Rough figures, taken from calculations and perturbed at random.

With exchange and correlation described by approximate HSE06, the binding energy (positive if they attract) (Fermi level at the conduction band's bottom) for the Cd_In-V_P associate in ZB indium phosphide is about 0.29 eV.
For the binding energy (positive if they attract) (Mg_Al(0) + Mg_Al(+1) → Mg_Al–Mg_Al(+1)) for the Mg_Al-Mg_Al associate in alpha-alumina (R-3c), the approximate PBE0 value is about 0.05 eV.
Going by approximate PBE0, the binding energy (positive if they attract) (v_Be(-2) + v_O(+1) → v_Be–v_O(-1)) for a vacancy of Be next to a vacancy of O in wurtzite BeO (P63mc) should be 2.4 eV.
In approximate HSE06, the binding energy (positive if they attract) (Al_Ti(-1) + Y_Ti(-1) → Al_Ti–Y_Ti(-2)) associated with the Al_Ti-Y_Ti associate in anatase (titanium dioxide) is 0.23 eV.
Within approximate HSE06, the binding energy (positive if they attract) (Fermi level at mid-gap) for the F_O-Sc_Hf associate in monoclinic hafnium oxide comes to 0.5 eV.
The approximate HSE06 data give the binding energy (positive if they attract) (Ca_Hf(-2) + Mg_Hf(-2) → Ca_Hf–Mg_Hf(-4)) for Ca on Hf's site next to Mg on Hf's site in monoclinic HfO2 (P21/c) (remark: Ca_Hf–Mg_Hf(-4) may not be converged) as -1.14 eV.
We consider Li on Al's site next to Sc on Al's site in wurtzite AlN (P63mc), for which the approximate HSE06 binding energy (positive if they attract) (Li_Al(+1) + Sc_Al(0) → Li_Al–Sc_Al(+1)) is 0.2 eV.
